Estimates, from a fitted model

Columns: ML-estimated highest Γ-point phonon frequency [meV]; ML-estimated bulk modulus B [GPa]; ML-estimated thermal conductivity κ [W m⁻¹ K⁻¹]
AsHg2K8P4Sc 42.2 22 0.80
Li2CuGeO4 103 90 4.88
TmZr3As5 33.0 110 4.79
Rh5Se4 32.1 130 9.1
BaSn0.95H0.05 28.9 30 0.91
Eu4Te3S 20.6 43 1.78
BaCdS2O6 129 42 1.49
RbPGe3O9 (P-6c2, no. 188) 140 90 2.58
CoGd2O6Ru 78.9 170 3.01
Rb3Bi10C4Cl21 103 17 0.423
Sr2Ca3B8WO20 181 90 2.95
Sm6MnH2O11 163 130 1.84
KCIO3F3 177 16 0.78
ScCBr 175 35 15.7
SmGaO3 84.8 190 6.1
Hf6C3Br3N11 255 90 4.26
BH8LiN4 492 22 2.12
TmMnSe3 27.5 58 1.33
Pnma BeCs2F4 92.6 22 0.96
Lu3NbO8 105 150 1.29
NbBi7W2O19 113 69 1.10
Ba3CaGeN4 85.5 68 1.30
KGdO2 55.7 80 4.79
YBr3Al2 48.0 21 2.57